glassy Al₀.₇₂Si₀.₁₃Zr₀.₀₉Hf₀.₀₆O₁.₆₄ / ML-r2SCAN+rVV10 (remark: a learned potential made the glass) / mass density 3.79 g/cc
hexagonal palladium silicide (112̄1)/trigonal tellurium(101̄0) Schottky contact / ML-r2SCAN+rVV10 with HSE06 band edges (remark: this method failed a lab check) / electron injection barrier 0.30 eV
stack with a mixed oxide of silver (50%) and scandium (50%) between amorphous SiO₂ and amorphous HfO₂ / ML-r²SCAN (remark: a learned potential made the glass; this method failed a lab check; the HfO2 is largely crystalline) / threshold voltage shift ΔV_th -0.736 V
amorphous Ga61Al26Hf8Si5 oxide / ML-r2SCAN+rVV10 (remark: a learned potential made the glass) / formation energy -2.51 eV atom⁻¹
Br dissolved in Mo at 750 K / ML-r²SCAN / free energy of solute segregation to grain boundaries -1.72 eV
Li4Ag3Ga [P21/c] / ML-r²SCAN / modulus of elasticity in shear 18.2 GPa
Cu₂N₂O₂TiZr [Cc, no. 9], at a temperature of 300 K / ML-r²SCAN / lattice thermal conductivity κ_pure of isotopically pure material 3.6 W/(m·K)
Cu₃Mn₃Se₈Sn₂ [P6̄2m, no. 189] / ML-r2SCAN+rVV10 / predicted VBM–CBM gap 0.00 eV
F₄NaTi [Pbcn, no. 60], at a temperature of 300 K / ML-r2SCAN+U / lattice thermal conductivity κ_pure of isotopically pure material 2.15 W/(m·K)
amorphous HfO₁.₄₅N₀.₃₆/monolayer molybdenum disulfide interface / ML-r2SCAN with hybrid band edges (remark: a learned potential made the glass; this method failed a lab check) / ΔE_c (Hf₁O₁.₄₅N₀.₃₆ minus MoS₂) 2.07 eV
amorphous Ta52Si27Al21 oxide / ML-HSE (remark: a learned potential made the glass) / predicted electronic gap counting tail states 4.83 eV
(101̄3) S₅Se₈Te₁₂Zn₂₅ surface [P3c1, no. 158] / ML-r2SCAN+rVV10 / specific surface energy 0.51 J/m2
AlInLa₄Sc₅Y₁₅ [Pm, no. 6] / ML-r²SCAN / unscreened plasma frequency 1.37 eV
Au₂₄LaRu₂Sr₇Zn₁₄ [P6̄, no. 174] / ML-GGA-PBEsol / modulus of elasticity in shear 25.8 GPa
Lu₂O₄ [C2/m, no. 12] / ML-HSE / predicted VBM–CBM gap 5.86 eV
As₂Cl₆Cs₂F₁₂Mn₉Sr₂ [P1̄, no. 2] / ML-r2SCAN+U+rVV10 / K_0 32.8 GPa
MgP₂ [C2/m, no. 12] / ML-r2SCAN+rVV10, from the Fermi surface / average Drude plasma frequency 3.32 eV
Lu₃Ga₅O₁₂ garnet, Mg at the Lu position / ML-DD-RSH-CAM (remark: further charges may be stable) / (+1/0) donor level above the valence band 1.03 eV
glassy silicon aluminum lanthanum oxynitride (Al/(Si+Al+La) = 0.36, La/(Si+Al+La) = 0.27, N/(N+O) = 0.1) / ML-r²SCAN (remark: a learned potential made the glass) / predicted electronic gap counting tail states 3.64 eV
LaAg2Zn2V3O12 [I41/acd], (101) surface / ML-r²SCAN / specific surface energy 0.82 J/m2
fcc platinum, Si at infinite dilution / ML-r²SCAN / impurity solution energy relative to its pure element -1.40 eV
AlCaKO₃ [P3̄1m, no. 162] / ML-HSE / predicted VBM–CBM gap 5.42 eV
P dissolved in Pt at 600 K / ML-r²SCAN / free energy of solute segregation to grain boundaries -1.43 eV
glassy Te₀.₅₃Si₀.₂₉Zr₀.₁₈O₂ / ML-r2SCAN+rVV10 (remark: a learned potential made the glass) / mass density 4.59 g/cc